Estimates, from a fitted model

Columns: ML-estimated fundamental band gap [electron volts]; ML-estimated melting point [K]; ML-estimated thermal conductivity k [W/(m K)]; ML-estimated formation enthalpy [eV/atom]
Mg$_{0.95}$Ca$_{0.05}$O 7.5 2654 17 -3.11
Cd$_{0.9}$Mn$_{0.1}$SeSb$_{0.01}$ 2.0 1324 2.5 -0.70
Fe$_{1.6}$Ti$_{0.4}$O$_3$ 1.9 1769 5.6 -2.05
CsBr$_{0.02}$Cl$_{0.98}$ 8.0 903 0.9 -2.31
Cr$_{1.36}$Bi$_{0.6}$Se$_3$ 0.42 1290 1.4 -0.58
SbCeS$_2$O 1.0 1413 0.9 -1.90
Cs4Sn(PbCl4)3 2.8 774 0.44 -1.66
CsLaSiS4 (P21) 4.0 1388 0.9 -1.74
RbEuGeS$_4$ 1.7 1138 1.3 -1.37
CsGd$_{0.85}$Sm$_{0.15}$S$_2$ 3.6 1798 1.2 -2.10
Hg0.9Ni0.1Te0.6Se0.35O0.05 0.52 824 0.38 -0.20
Rb3Na0.25K0.75Mo2O8 4.7 1098 1.3 -2.22
K$_2$In$_{2.97}$Er$_{0.03}$CuSe$_6$ (C2/c) 1.6 1035 0.8 -0.87
Ba2SiSe4 3.0 1506 0.8 -1.70
NaLi$_2$Cl$_3$ 8.7 847 2.7 -2.13
Ge5As0.55Si10.45 1.0 1320 30 -0.03
Pd$_{0.01}$W$_{0.99}$Se$_2$ 1.5 1646 28 -0.63
Nd4S3O4 2.6 1895 3.3 -3.13
HoLuAg$_2$Se$_4$ 1.7 1440 0.70 -1.33
ZrSe$_{1.9}$S$_{0.1}$ 1.1 1577 4.7 -1.52
Cu$_2$CdGeS$_{2.04}$Se$_{1.96}$ (Pmn2$_1$) 1.7 1155 1.6 -0.46
Sr$_2$As$_2$Se$_5$ (P2$_1$) 1.5 977 0.75 -1.09
EuSiAg$_2$S$_4$ 2.3 1258 0.67 -1.05
Tb$_2$PO$_3$Br$_5$ 4.6 949 1.1 -2.36